Surrogate-model predictions

{"compound": "bixbyite diindium trioxide", "space_group": "Ia3̄, #206", "system": "Cr–Na defect pair (Crᵢ–Naᵢ)", "method": "ML-estimated HSE", "pair binding energy (Crᵢ⁺³ + Naᵢ⁺¹ -> (Crᵢ–Naᵢ)⁺⁴, energy cost of separating the pair) [eV]": -0.91}
{"compound": "α-quartz silicon(IV) oxide", "space_group": "P3₂21, #154", "system": "Fe–Fe defect pair (Fe_Si–Feᵢ)", "method": "ML-estimated HSE", "remark": "shallow levels aren't counted", "charge-state transition level (+1/0) referenced to the VBM [eV]": 2.69}
{"compound": "4H-carborundum", "system": "Al–P defect pair (Al_C–P_C)", "method": "ML-estimated HSE", "remark": "shallow levels aren't counted", "charge-state transition level (+2/+1) referenced to the VBM [eV]": 0.52}
{"compound": "diamond cubic Si", "space_group": "Fd-3m", "system": "Pt on Si's site next to interstitial Cu", "method": "surrogate HSE", "remark": "shallow levels aren't counted", "charge-state transition level (0/-1) referenced to the VBM [eV]": 0.84}
{"compound": "θ-aluminum(III) oxide", "system": "Li–Co defect pair (Li_Al–Coᵢ)", "method": "ML-estimated HSE", "pair binding energy (neutral defects, energy cost of separating the pair) [eV]": 8.34}
{"compound": "monoclinic zirconium(IV) oxide", "system": "Mg–Y defect pair (Mg_Zr–Y_Zr)", "method": "estimated HSE", "pair binding energy (neutral defects, energy cost of separating the pair) [eV]": 0.94}
{"compound": "monoclinic hafnium(IV) oxide", "space_group": "P2₁/c, #14", "system": "Na–vacancy defect pair (Na_Hf–Vac_Hf)", "method": "ML-estimated HSE", "pair binding energy (EF at midgap, energy cost of separating the pair) [eV]": -1.49}
{"compound": "tungsten(IV) selenide", "space_group": "P6₃/mmc, #194", "system": "Crᵢ diffusion, bulk 2H, singly positive", "method": "ML-estimated r²SCAN", "migration barrier [eV]": 0.87}
{"compound": "alpha-gallium mononitride", "system": "Y–Ga defect pair (Y_Ga–Gaᵢ)", "method": "ML-HSE", "pair binding energy (Y_Ga⁰ + Gaᵢ⁺¹ -> (Y_Ga–Gaᵢ)⁺¹, energy cost of separating the pair) [eV]": 0.36}
{"compound": "c-boron nitride", "system": "Ga–Lu defect pair (Ga_N–Lu_B)", "method": "estimated HSE", "pair binding energy (Ga_N⁺¹ + Lu_B⁰ -> (Ga_N–Lu_B)⁺¹, energy cost of separating the pair) [eV]": 1.53}
{"compound": "wurtzite aluminium nitride", "system": "S–Sn defect pair (S_N–Sn_Al)", "method": "ML-predicted HSE", "pair binding energy (neutral defects, energy cost of separating the pair) [eV]": 2.07}
{"compound": "anatase TiO2", "space_group": "I41/amd", "system": "Al on Ti's site next to Ge on Ti's site", "method": "ML-HSE", "remark": "shallow levels aren't counted", "charge-state transition level (0/-1) referenced to the VBM [eV]": 0.81}
{"compound": "monoclinic gallium sesquioxide", "system": "Mo–F defect pair (Mo_Ga–Fᵢ)", "method": "ML-estimated HSE", "pair binding energy (neutral defects, energy cost of separating the pair) [eV]": 2.52}
{"compound": "β-Si3N4", "space_group": "P63/m", "system": "B on Si's site next to Se on N's site", "method": "ML-estimated HSE", "pair binding energy (B_Si⁰ + Se_N⁺¹ -> (B_Si–Se_N)⁺¹, energy cost of separating the pair) [eV]": 1.05}
{"compound": "hexagonal lanthanum sesquioxide", "system": "Cd–vacancy defect pair (Cd_La–Vac_O)", "method": "ML-HSE", "pair binding energy (Cd_La⁰ + Vac_O⁺² -> (Cd_La–Vac_O)⁺², energy cost of separating the pair) [eV]": 0.72}
{"compound": "cubic cadmium(II) telluride", "system": "B–Cr defect pair (B_Cd–Crᵢ)", "method": "estimated HSE", "pair binding energy (neutral defects, energy cost of separating the pair) [eV]": 0.27}
{"compound": "C", "space_group": "Fd-3m", "system": "Zn on C's site next to interstitial Co", "method": "ML-predicted HSE", "remark": "shallow levels aren't counted", "charge-state transition level (0/-1) under the CBM [eV]": 3.22}
{"compound": "germanium-I", "system": "Pd–S defect pair (Pd_Ge–S_Ge)", "method": "ML-predicted HSE", "pair binding energy (Pd_Ge⁻¹ + S_Ge⁺¹ -> (Pd_Ge–S_Ge)⁰, energy cost of separating the pair) [eV]": 1.53}
{"compound": "zinc-blende InP", "space_group": "F-43m", "system": "Al on In's site next to As on In's site", "method": "ML-estimated HSE", "pair binding energy (Al_In⁰ + As_In⁺² -> (Al_In–As_In)⁺², energy cost of separating the pair) [eV]": -0.02}
{"compound": "boron monoarsenide", "space_group": "F4̄3m, #216", "system": "Reᵢ diffusion, zinc-blende, doubly positive", "method": "surrogate r²SCAN", "migration barrier [eV]": 2.41}
{"compound": "tin(IV) oxide", "space_group": "P4₂/mnm, #136", "system": "Mnᵢ diffusion, rutile, singly positive", "method": "surrogate r²SCAN", "migration barrier [eV]": 0.47}
{"compound": "InGaZnO4", "space_group": "P2/m", "system": "Al on In's site next to interstitial O, an ordered alloy", "method": "estimated HSE", "remark": "shallow levels aren't counted", "charge-state transition level (+1/0) referenced to the VBM [eV]": 0.89}
{"compound": "zinc-blende GaAs", "space_group": "F-43m", "system": "Ti on Ga's site next to Zn on Ga's site", "method": "ML-predicted HSE", "pair binding energy (Ti_Ga⁰ + Zn_Ga⁻¹ -> (Ti_Ga–Zn_Ga)⁻¹, energy cost of separating the pair) [eV]": 0.04}
{"compound": "HfZrO4", "space_group": "Pc", "system": "Ca on Zr's site next to interstitial O, an ordered alloy", "method": "ML-predicted HSE", "remark": "shallow levels aren't counted", "charge-state transition level (-2/-4) referenced to the VBM [eV]": 2.55}
{"compound": "hafnon (hafnium(IV) silicate)", "system": "Zn–Co defect pair (Zn_Hf–Coᵢ)", "method": "ML-estimated HSE", "pair binding energy (EF at the CBM, energy cost of separating the pair) [eV]": -0.12}
{"compound": "hexagonal germanium(IV) oxide", "system": "F–Mg defect pair (F_O–Mg_Ge)", "method": "ML-predicted HSE", "pair binding energy (F_O⁺¹ + Mg_Ge⁺¹ -> (F_O–Mg_Ge)⁺², energy cost of separating the pair) [eV]": 1.11}
{"compound": "alpha-tin(II) oxide", "system": "F–Mo defect pair (F_O–Mo_Sn)", "method": "ML-predicted HSE", "pair binding energy (neutral defects, energy cost of separating the pair) [eV]": 0.05}
{"compound": "cuprite (red copper oxide)", "system": "Ga–Zr defect pair (Ga_Cu–Zr_Cu)", "method": "estimated HSE", "pair binding energy (Ga_Cu⁺¹ + Zr_Cu⁺¹ -> (Ga_Cu–Zr_Cu)⁺², energy cost of separating the pair) [eV]": -0.36}
{"compound": "rhombohedral LaAlO3", "space_group": "R-3c", "system": "Ga on La's site next to a vacancy of O", "method": "surrogate HSE", "pair binding energy (neutral defects, energy cost of separating the pair) [eV]": 0.72}